| Crystal | Symmetry | Functional | me* [m₀] |
|---|---|---|---|
| AcZnCoOF5 | Cmmm | ML-r2SCAN+rVV10, without spin-orbit coupling, over all directions | 3 |
| Sn2AgAtO6 | R3 | ML-r2SCAN+U | 0.5 |
| Ca2GeTe3 | C2/c | ML-r2SCAN+rVV10 | 0.3 |
| PdReFe2F12 | Cm | ML-r2SCAN+U | 8 |
| Ca2GeAs2 | P21/c | ML-r2SCAN | 0.5 |
| AlGaSi2As2 | Pmn21 | ML-HSE06 with spin-orbit coupling where it matters, over all directions | 0.4 |
| VTm3O7 | C2221 | ML-r2SCAN | 2.2 |
| In8SbP7 | P3m1 | ML-r2SCAN+rVV10 | 0.07 |